A fitted model's guesses for materials that may not exist.

Task: estimate the ML-r2SCAN result for Pd9PtIn2 (space group Cmmm, #65).
Answer: plasma frequency 3.95 eV

Task: estimate the ML-r2SCAN with hybrid band edges result for amorphous Al0.7Si0.3O1.65 on InAs (remark: a learned potential made the glass; this method failed a lab check).
Answer: E_c(Al0.7Si0.3O1.65) - E_c(InAs) 4.17 eV

Q: What does ML-r2SCAN with HSE06 band edges give for ZnTe (110) covered by TiRu (remark: this method failed a lab check)?
A: The Schottky barrier height for electrons is 0.93 eV.

Q: What does ML-HSE06 give for Cu3Mg2SbO6 (space group R-3c, #167)?
A: The ε_∞ is 4.25.

Q: What does ML-r2SCANh give for Mg3BN3 (space group P63/mmc)?
A: The enthalpy of formation is -1.04 eV atom⁻¹.

Q: What does ML-r2SCAN with HSE06's shift give for non-crystalline Si0.52Sr0.2Al0.2Ca0.08O1.62 (remark: a learned potential made the glass; this method failed a lab check)?
A: The estimated E_g (Tauc) is 6.38 eV.

Q: What does ML-r2SCAN+rVV10 give for Bi(0001) on SiO2(110) (rutile structure) (remark: this method failed a lab check)?
A: The work of separation is 0.32 J/m2.

Task: estimate the ML-r2SCAN+U result for Sr9Ta2NbCo3O21 (space group P3, #143) (remark: without LO-TO splitting).
Answer: highest phonon wavenumber at q = 0 (without LO–TO splitting) 839 1/cm

Q: What does ML-r2SCAN give for GaSn8 (space group P-6, #174)?
A: The enthalpy of formation is 0.14 eV atom⁻¹.

Q: What does ML-r2SCAN, from the Fermi surface give for WCu3 (space group P-1, #2)?
A: The directionally averaged Drude plasma energy is 4.99 eV.

Task: estimate the ML-HSE06 + spin-orbit coupling result for Si0.875Ge0.125/Si0.75Ge0.25 on Si0.5Ge0.5(001) (remark: this method failed a lab check).
Answer: E_c(Si0.75Ge0.25) - E_c(Si0.875Ge0.125) 0.11 eV

Q: What does ML-HSE06 give for BiAs9 (space group P21/c, #14)?
A: The enthalpy of formation is 0.02 eV atom⁻¹.

Task: estimate the ML-r2SCAN result for a neutral O-site vacancy (V(O)) in Li4MnGeO6 (space group C2, #5) (O-rich).
Answer: E_f 3.89 eV

Q: What does ML-r2SCAN give for K3NaZn2Sn2 (space group Pm, #6)?
A: The hole mass is 0.87 m_e.

Task: estimate the ML-r2SCAN result for YHoZn12Bi8 (space group P-6m2, #187).
Answer: plasma frequency 2.27 eV

Q: What does ML-r2SCAN give for Mn2GeSe4 (space group I-42m, #121)?
A: The r2SCAN electronic dielectric constant is 6.15.

Q: What does ML-r2SCAN+rVV10 give for the (010) surface of LiBaAl3N4 (space group Cm)?
A: The surface energy σ is 1.79 J/m2.

Q: What does ML-r2SCAN on a learned potential's paths give for Si(i) migration in platinum monosilicide (space group Pnma, #62) (path: the easiest)?
A: The migration barrier E_m is 0.70 eV.

Q: What does ML-r2SCAN give for the (001) face of AuIr4 (space group I41/a, #88)?
A: The work function Φ is 5.10 eV.

Task: estimate the ML-r2SCAN result for Zn4InSb (space group P1, #1).
Answer: enthalpy of formation 0.06 eV atom⁻¹

Q: What does ML-r2SCAN give for Ta4WGa3 (space group Pbcm)?
A: The incompressibility is 202 GPa.

Task: estimate the ML-r2SCAN+rVV10 result for non-crystalline Mg0.51Hf0.4La0.09O1.45 (remark: a learned potential made the glass).
Answer: E 129 GPa

Q: What does ML-r2SCAN give for amorphous SiO2/HfO2 with an oxide layer of 50% Cs and 50% Sn (remark: a learned potential made the glass; this method failed a lab check; the HfO2 is largely crystalline)?
A: The ΔVt is -1.172 V.

Q: What does ML-r2SCAN+rVV10 with HSE06 band edges give for a Ba3SnO (110) contact to HfSiO4 (100) (remark: this method failed a lab check)?
A: The Schottky barrier height for electrons is 1.31 eV.